These calculated values have been blurred a little, so none is exact.

Question: For Va_Sc-mediated Fe_Sc diffusion in bixbyite scandium oxide (charge state -3, unpaired electrons: 5), what is the 3D migration barrier in approximate r2SCAN? Answer: about 2.49 eV.
The conduction-band edge of the second layer above that of the first layer obtained with approximate dielectric-dependent hybrid + spin-orbit coupling for LaGa0.75In0.25O3/K0.5Ag0.5NbO3 (substrate: K0.5Ag0.5NbO3(001)) (remark: this method failed a lab check: barrier for electrons) is -2.46 eV.
The hole barrier height obtained with approximate r2SCAN+rVV10 with HSE06 band edges for P21/m Ta2Se3(10-1) on Pm-3m CsHgF3(100) (remark: this method failed a lab check: a barrier's change between two metals on one substrate) is 1.9 eV.
If you need the conduction-band edge of the top layer above that of the bottom layer for monolayer GaSe stacked on monolayer SnS2, approximate r2SCAN+rVV10 with HSE06 band edges gives 1.27 eV.
The table lists the approximate HSE06 binding energy E_b (> 0 is attractive) for neutral pair from neutral constituents for the S_P–Sn_In pair in ZB indium phosphide as about 0.24 eV.
The approximate r2SCAN number for the E(dopant in Al0.25Ga0.75N) − E(dopant in GaN) of beryllium sitting on aluminum or gallium sites where the Al0.25Ga0.75N layer meets the underlying GaN(0001) (2.85×10¹⁴ per cm²) is about -0.04 eV.
